Surrogate-model predictions

Crystal  Symmetry  System  Theory  Remark  Result
HfZrO4  Pc  1NN complex of interstitial H with one O atom in place of a host Zr atom, an ordered alloy  ML-estimated HSE06  shallow levels aren't counted  location of ε(+3/+1) above the valence band edge 1.17 eV
C-type Y2O3  -  Be_Y-C_O pair  ML-estimated HSE06  shallow levels aren't counted  (-1/-2) level measured from the valence band maximum 4.09 eV
bulk 2H-MoS2  -  single Cr interstitial with substitutional C on the Mo site as its nearest neighbour  estimated HSE06  -  charge-conserving binding energy for C_Mo(-1) + Cr_i(+2) → C_Mo–Cr_i(+1) 1.93 eV
hexagonal La2O3  P-3m1  Re-on-La substitution in the first coordination shell of one O atom in an interstitial position  surrogate HSE06  -  energy released by the reaction Re_La(0) + O_i(-2) → Re_La–O_i(-2) 0.6 eV
quartz-type GeO2  -  nearest-neighbor pair of Li on the Ge site and B replacing a Ge atom  ML-estimated HSE06  -  binding energy (positive if they attract) (B_Ge(-1) + Li_Ge(0) → B_Ge–Li_Ge(-1)) 1.45 eV
diamond-cubic Ge  Fd-3m  Zn on Ge's site next to interstitial Li  ML-HSE06  -  charge-neutral pair binding energy 1.46 eV
InGaZnO4  P2/m  P_O-Cr_i complex, an ordered alloy  estimated HSE06  shallow levels aren't counted  +5/+3 thermodynamic level (from VBM) 0.79 eV
silicon  -  Na_i defect and the Fe interstitial side by side  ML-estimated HSE06  -  binding energy (positive if they attract) (Fermi level at the conduction band's bottom) 0.15 eV
B4 ZnO  -  As-on-Zn substitution immediately neighbouring an empty Zn lattice site  ML-HSE06  -  complex binding energy, As_Zn(+2) + v_Zn(-2) → As_Zn–v_Zn(0) 2.2 eV
wurtzite GaN  P63mc  Zn on the Ga site beside Cd at a Ga site  surrogate HSE06  shallow levels aren't counted  transition level above valence band (0/-1) 0.43 eV
rutile SnO2  P42/mnm  zirconium substituting for tin beside sulfur in place of one oxygen atom  ML-estimated HSE06  -  fixed-charge binding energy (q = +2) 0.25 eV
monoclinic ZrO2  -  Ca on Zr's site next to Sn on Zr's site  surrogate HSE06  -  binding energy (positive if they attract) (between neutral defects) 0.41 eV